Estimated by a model fitted to DFT

alpha-quartz SiO2, complex of tellurium on the oxygen site and a V_O vacancy / ML-estimated HSE06 / binding energy at E_F = mid-gap: 1.15 eV
cubic BAs in F-43m, Ga at a site normally held by B paired with Br at a site normally held by As at nearest-neighbour distance / surrogate HSE06 / Fermi-level-dependent binding energy at the conduction band's bottom: 0.45 eV
α-Al2O3, single Cu interstitial and substitutional C on the Al site on neighbouring sites / surrogate HSE06 / pair binding energy (C_Al(-1) + Cu_i(+1) → C_Al–Cu_i(0)): 2.8 eV
Si, interstitial Se atom in the 0 charge state, diamond-cubic / estimated r2SCAN / long-range migration barrier: 1.42 eV
HfZrO4 in Pc, C_Hf-Si_Zr pair, an ordered alloy / ML-estimated HSE06 / complex binding energy for total charge -5: 0.67 eV
4H-SiC, +1 state of Mn substituting Si and migrating via a Si vacancy / surrogate r2SCAN / diffusion barrier: 5.31 eV
tetragonal SrTiO3 in I4/mcm, Mg_Sr substitution paired with N on the O site / ML-predicted HSE06 (remark: shallow levels aren't counted) / transition level above valence band (+3/+2): 1.64 eV
cubic AlAs, complex of Ca at a site normally held by Al and the Al interstitial at nearest-neighbour separation / ML-estimated HSE06 / complex binding energy for total charge 0: 0.7 eV
Ge-I, nearest-neighbour pair of Be occupying one Ge site and the Te_Ge substitutional defect / estimated HSE06 / binding energy (positive if they attract) (Be_Ge(-2) + Te_Ge(+2) → Be_Ge–Te_Ge(0)): 1.35 eV
wurtzite GaN, Mn substituting for Ga immediately neighbouring Fe at a site normally held by Ga / surrogate HSE06 (remark: shallow levels aren't counted) / depth of the 0/-1 level below the CBM: 1.61 eV
diamond, H_C + V_C complex with charge +1 / ML-predicted HSE06 / activation energy for migration: 3.22 eV
w-AlN, Fe on Al's site next to Hf on Al's site / estimated HSE06 (remark: shallow levels aren't counted) / -1/-2 thermodynamic level (from VBM): 5.57 eV
α-quartz GeO2 in P3121, In atom occupying a Ge site paired with a Cl_i interstitial / surrogate HSE06 (remark: shallow levels aren't counted) / transition level above valence band (0/-1): 4.16 eV
wurtzite BeO in P63mc, complex of a single Li interstitial and Hf on the Be sublattice at nearest-neighbour separation / ML-estimated HSE06 (remark: shallow levels aren't counted) / -1/-3 level relative to the VBM: 9.23 eV
GaP, interstitial Pd atoms carrying total charge +2, zinc-blende / surrogate r2SCAN / migration barrier: 0.85 eV
bulk 2H-WS2, one Nb atom in place of a host W atom as a nearest neighbour of the Sn-on-W substitution / estimated HSE06 / binding energy with the Fermi level at the conduction band's bottom: -1.07 eV
baddeleyite (ZrO2), nearest-neighbor pair of S in place of one O atom and La in place of one Zr atom / surrogate HSE06 / energy lowering upon pairing, La_Zr(-1) + S_O(+4) → La_Zr–S_O(+3): 1.25 eV
zinc-blende InP, B on the In sublattice and interstitial K side by side / ML-estimated HSE06 / binding energy of the pair in charge state +1: 0.07 eV
zircon-type HfSiO4, nearest-neighbour pair of Ti on the Hf sublattice and Ge occupying one Si site / ML-HSE06 (remark: shallow levels aren't counted) / transition level above valence band (-3/-4): 7.13 eV
h-BN in P63/mmc, Cl on N's site next to Ta on B's site / ML-predicted HSE06 / charge-conserving binding energy for Cl_N(0) + Ta_B(-1) → Cl_N–Ta_B(-1): 3.54 eV
2H-MoS2 in P63/mmc, Ca on Mo's site next to Re on Mo's site / ML-estimated HSE06 / binding energy when E_F lies at the conduction band's bottom: 0.55 eV
β-Si3N4, Be on Si's site next to Sn on Si's site / estimated HSE06 / binding energy, neutral complex from neutral partners: 0.45 eV
sinoite (Si2N2O), vacant N site in the first coordination shell of Mn at an interstitial site / ML-HSE06 / complex binding energy for total charge -2: 2.05 eV
monoclinic HfO2 in P21/c, Be on Hf's site next to Sr on Hf's site / estimated HSE06 (remark: shallow levels aren't counted) / (-2/-4) level measured from the valence band maximum: 2.41 eV
LaAlO3, Cr interstitial with charge +1, rhombohedral / estimated r2SCAN / migration barrier: 1.37 eV
InGaZnO4 in P2/m, Nb_In substitution next to an extra, interstitial O atom, an ordered alloy / estimated HSE06 / binding energy of the +2 complex: 0.26 eV
monoclinic Ga2O3, Mg occupying one Ga site with Mo substituting for Ga as its nearest neighbour / estimated HSE06 / binding energy (positive if they attract) (Fermi level at the host's own trapped hole's level): 0.55 eV
fluorite CaF2, Zn at a site normally held by Ca next to the F monovacancy / estimated HSE06 / binding energy (positive if they attract) (Zn_Ca(-1) + v_F(0) → Zn_Ca–v_F(-1)): 1.76 eV
rutile TiO2, single O vacancy paired with the Li_Ti substitutional defect at nearest-neighbour distance / ML-predicted HSE06 / binding energy at E_F = mid-gap: 0.6 eV
zinc-blende GaSb, La substituting Ga and migrating via a Ga vacancy, q = -3 / surrogate HSE06 / migration barrier: 2.21 eV
C54 TiSi2, vacancy-mediated Ag_Si (V_Si partner) / ML-predicted r2SCAN / hopping barrier for long-range diffusion: 1.32 eV
ZrSiO4 in I41/amd, C_O-K_Zr complex / surrogate HSE06 / stabilization energy of the pair in C_O(-2) + K_Zr(-3) → C_O–K_Zr(-5): -2.13 eV